Properties predicted by machine learning (not calculations).

[an ML model of a learned potential] amorphous La50As28Al22 oxide: density = 5.03 g/cm^3
[ML-r2SCAN meta-GGA] crystalline NbTaN2 electrode on a-HfO2 (remark: a learned potential made the glass): unrelaxed W_sep = 1.46 J/m²